* RbAsBrF3 in P-1: ML-r²SCAN shifted to the HSE06 gap refractive index n (λ = 589 nm) 1.71
* BaTiWO6 in Pmc21: ML-r²SCAN+rVV10 shifted to the HSE06 gap refractive index n (λ = 589 nm) 2.22
* CdCa2As2 in P-3m1: ML-r²SCAN+rVV10 shifted to the HSE06 gap refractive index n (λ = 589 nm) 3.69
* Fe2PdF7 in C2/c: ML-r²SCAN shifted to the HSE06 gap refractive index n (λ = 589 nm) 1.78
* K3ErSb2O6 in P-3m1: ML-r²SCAN shifted to the HSE06 gap refractive index n (λ = 589 nm) 1.92
* K3NdH2F8 in R-3m: ML-r²SCAN shifted to the HSE06 gap refractive index n (λ = 589 nm) 1.41
* NaInSnO4 in I-4: ML-r²SCAN+rVV10 shifted to the HSE06 gap refractive index n (λ = 589 nm) 1.77
* Pb6AcO7Cl in C2/m: ML-r²SCAN+rVV10 shifted to the HSE06 gap refractive index n (λ = 589 nm) 2.38
* Ba2CaP2O8 in R-3m: ML-r²SCAN shifted to the HSE06 gap refractive index n (λ = 589 nm) 1.75
* Rb2CrUTe4 in P2/m: ML-r²SCAN+rVV10 shifted to the HSE06 gap refractive index n (λ = 589 nm) 2.85
* RaCr4W2F18 in Pc: ML-r²SCAN+U shifted to the HSE06 gap refractive index n (λ = 589 nm) 1.64
* IrSbTe in Pca21: ML-r²SCAN shifted to the HSE06 gap refractive index n (λ = 589 nm) 5.38
* Cu2NiWO6 in I212121: ML-r²SCAN+U shifted to the HSE06 gap refractive index n (λ = 589 nm) 2.33
* SnBiIrAuXeF15 in P-1: ML-r²SCAN+rVV10 shifted to the HSE06 gap refractive index n (λ = 589 nm) 1.77
* BiIn2AlS6 in C2/c: ML-r²SCAN+rVV10 shifted to the HSE06 gap refractive index n (λ = 589 nm) 2.80
* Ca2MoPdO5 in Cmc21: ML-r²SCAN+U shifted to the HSE06 gap refractive index n (λ = 589 nm) 2.70
* BaY2TeO6 in C2/c: ML-r²SCAN shifted to the HSE06 gap refractive index n (λ = 589 nm) 2.04
* RaSr2Ca2F10 in I4/mmm: ML-r²SCAN shifted to the HSE06 gap refractive index n (λ = 589 nm) 1.50
* Ac4Ga2S9 in Pmmn: ML-r²SCAN+rVV10 shifted to the HSE06 gap refractive index n (λ = 589 nm) 2.53
* Cs2Li3F5 in Ibam: ML-r²SCAN shifted to the HSE06 gap refractive index n (λ = 589 nm) 1.49
* Na2ZnHfS4 in I-4: ML-r²SCAN shifted to the HSE06 gap refractive index n (λ = 589 nm) 2.14
* MnPdHfO6 in P42nm: ML-r²SCAN+U shifted to the HSE06 gap refractive index n (λ = 589 nm) 2.94
* NaGdP2O7 in P21/c: ML-r²SCAN shifted to the HSE06 gap refractive index n (λ = 589 nm) 1.60
* Sr2PdRhO6 in C2/m: ML-r²SCAN shifted to the HSE06 gap refractive index n (λ = 589 nm) 3.57